These calculated values have been blurred a little, so none is exact.

Within the approximate r²SCAN+rVV10 approximation, the unrelaxed interfacial cleavage energy for monolayer h-BN/Ru(0001) takes the value 0.31 J/m^2.
Modelling Mo on W's site next to O on Se's site in 2H-WSe2 (P63/mmc) with approximate HSE06, one finds that the complex binding energy (> 0 is attractive) for n-type limit, EF = Ec is about -0.3 eV.
The approximate r²SCAN+rVV10 with HSE06 band edges φBn for orthorhombic IrSi(101)/orthorhombic SnS(100) (remark: this method failed a lab check: a barrier's change between two metals on one substrate) is about 0.8 eV.
Evaluating the lowest energy found at a separation of 4.93 Å relative to the nearest-neighbor pair (charge state +1) for N on O's site next to a vacancy of O in rhombohedral LaAlO3 (R-3c) with approximate r2SCAN gives about 0.41 eV.
The approximate HSE06 value of the complex binding energy (> 0 is attractive) for neutral pair from neutral constituents for C(Si)–Sn(Ge) in zinc-blende Si₀.₅Ge₀.₅ (alloy in an ordered configuration) (remark: C_Si–Sn_Ge(0) can rearrange into a lower defect; C_Si(0) can rearrange into a lower defect; Sn_Ge(0) can rearrange into a lower defect) is 0.53 eV.
